Compound, Space group, Functional, Remark, Result
tetragonal PdZn intermetallic, P4/mmm, ML-r²SCAN+rVV10, -, bulk modulus 169 GPa
amorphous Mg76Ca24 oxynitride with 73% N, -, ML-r2SCAN, a learned potential made the glass, static dielectric constant 12.7